monoclinic manganese palladium sulfide (MnPd2S5) [C2] by ML-r2SCAN meta-GGA → E(next same-spin CB) − E(lowest CB) 0.2 eV
monoclinic hafnium titanium arsenide (Hf2Ti3As2) [C2/m] by ML-r2SCAN meta-GGA → ε_2^inter(3 eV) 14
Ca4HfZrO8 [Pbam] by ML-r2SCANh → predicted minimum direct energy gap 5.3 eV
orthorhombic zirconium titanium indium nitride (Zr2Ti9In9N4) [Cmcm] by ML-r2SCAN+rVV10 → total magnetic moment per atom 0.00 μ_B/atom
orthorhombic copper tin oxide (Cu2SnO4) [P2_12_12] by ML-r2SCAN with spin–orbit coupling → spin-orbit-induced spin splitting in the conduction band 0 meV
Sr2LaMg9 [R-3m] by ML-r2SCAN meta-GGA → wavelength of the reflectance dip 518 nm
tetragonal rubidium ruthenium oxide (RbRu2O6) [P4_2/mnm] by ML-r2SCAN meta-GGA → mean-field ordering temperature 520 K
monoclinic lithium bismuth tungsten oxide (LiBiW2O8) [C2/m], neutral O-site vacancy by ML-r2SCAN meta-GGA → total magnetic moment change ΔM upon vacancy formation 0.00 Bohr magnetons